A fitted model's guesses (not first-principles results)

ML-r2SCAN+rVV10 gives Sc3Ca2S6 in C2/m a bulk modulus B_0 of 70 GPa.
ML-r2SCAN gives a (101)-oriented surface of Sc3NiC4 in Immm a WF of 2.8 eV.
ML-r2SCAN predicts that Cu2Sr7F18 in P-1 has a clamped-ion dielectric permittivity ε(∞) of 2.3.
ML-r2SCAN gives CuCa2TeO6 in P21/c a formation energy from the elements of -2.0 eV atom⁻¹.
ML-r2SCAN gives CrTiO5 in Pnma an average electron effective mass of 1.5 m0.
ML-r2SCAN+rVV10, from the Fermi surface predicts that MgN2 in Imm2 has a direction-averaged plasma frequency of 2.8 eV.
ML-r2SCAN with HSE06 band edges predicts that the point defect Mg_{Al} in Al2O3 in Pna21 (at the chemical potential limit most favorable to the defect) (remark: further charges may be stable) has a midgap formation energy of -0.2 eV.
ML-r2SCAN gives Al2CuPO6 in C2/m a formation energy from the elements of -2.5 eV atom⁻¹.
ML-r2SCAN predicts that Sr2InGa2 in C2/m has a shear modulus of 27 GPa.
ML-r2SCAN, quasi-harmonic to first order predicts that La4C3 in I-43d has a r2SCAN-calculated average linear thermal expansivity at T = 300 K of 11 ×10⁻⁶ K⁻¹.
an ML model of a learned potential predicts that melt-quenched amorphous Se32Ge30Te21Si10Sb7 has a density of 4.6 g/cm^3.
ML-r2SCAN gives Lu3Zn2Cd3Ag10Pd6 in Cm a formation energy from the elements of -0.4 eV atom⁻¹.
ML-r2SCAN+rVV10 with HSE06 band edges gives tetragonal FePt(001) on a cubic BAs(110) substrate (remark: this method failed a lab check) an n-SBH of 1.3 eV.
ML-r2SCAN gives a dilute La solute in Ir in Fm-3m a heat of solution ΔH_sol from the pure element of 1.8 eV.
ML-r2SCAN+rVV10 gives amorphous Y11Ge8Te46S35 (remark: a learned potential made the glass) a density of 4.6 g/cm^3.
ML-r2SCAN predicts that Hf4Zr3N in P3m1 has a shear modulus of 61 GPa.
ML-r2SCAN gives ScNi2B2C in P4/mmm a resistivity ρ at 300 K of 32 micro-ohm cm.
ML-r2SCAN+U gives Sr3Mg3Mn4Te6O6 in Cmcm a predicted VBM–CBM gap of 0.0 eV.
ML-r2SCAN predicts that melt-quenched amorphous Ti55N31Mo14 (remark: a learned potential made the glass) has a density of 5.7 g/cm^3.
an ML model of a dielectric-dependent hybrid + spin-orbit coupling gives β-ScGaO3/β-Al0.75In0.25GaO3 on β-Al0.25In0.25Ga1.5O3(010) (remark: this method failed a lab check) a valence band offset E_v(first layer) − E_v(second layer) of 0.1 eV.
ML-r2SCAN+rVV10 predicts that a tetragonal NbPd3(001)/bcc Nb(111) stack (remark: this method failed a lab check) has a W_sep of 4.4 J/m².
ML-r2SCAN gives CaGaAlGeN4 in P31m a shear modulus of 95 GPa.
ML-r2SCAN predicts that the Be_Ge–Ge_Be double antisite in Be2Ge2As3P in C2 (charge: 0) has a formation energy of a close antisite pair of 0.8 eV.
ML-r2SCAN+rVV10 predicts that a cubic ZrRh3(110)/cubic InSb(110) stack (remark: this method failed a lab check) has a W_sep of 3.0 J/m².